Estimates for ideal, clean interfaces

Within surrogate r²SCAN+rVV10, the interface between Os (0001) and CaMoO4 (001) (remark: this method failed a lab check: a work of adhesion's change between two substrates) is found to have a work of interfacial separation per unit area of 0.95 J m-2.
Within surrogate r²SCAN+rVV10, a Pnma BaH2 (100)/Cmcm AgCuS (100) junction is found to have an interface separation energy of 1.04 J m-2.